Machine-learning estimates, not calculations

{"compound": "cubic LaMg(111) on bcc Li(111)", "method": "ML-predicted r²SCAN+rVV10", "work of separation [J/m²]": 1.28}
{"compound": "orthorhombic Sb2S3(100) on perovskite YCrO3(001)", "method": "ML-predicted r²SCAN+rVV10", "work of separation [J/m²]": 0.76}
{"compound": "CsCl-type YbIn(111) on trigonal SrGeTeO6(0001)", "method": "ML-predicted r²SCAN+rVV10", "remark": "this method failed a lab check: work of separation", "work of separation [J/m²]": 1.97}
{"compound": "body-centered tetragonal In(101) on hexagonal Sc5Si3(10-10)", "method": "ML-predicted r²SCAN+rVV10", "work of separation [J/m²]": 2.22}
{"compound": "cubic Laves phase NdPt2(110) on cubic ZnS(100)", "method": "ML-predicted r²SCAN+rVV10", "remark": "this method failed a lab check: work of separation", "work of separation [J/m²]": 1.88}
{"compound": "tetragonal BaTiO3(110) on tetragonal CdSnP2(110)", "method": "ML-predicted r²SCAN+rVV10", "work of separation [J/m²]": 1.1}
{"compound": "cubic Co2MnSi(110) on TiO2(101) [P42/mnm]", "method": "ML-predicted r²SCAN+rVV10", "remark": "this method failed a lab check: work of separation", "work of separation [J/m²]": 1.21}
{"compound": "cubic Ge(111) on orthorhombic Cs2P3(111)", "method": "ML-predicted r²SCAN+rVV10", "work of separation [J/m²]": 0.51}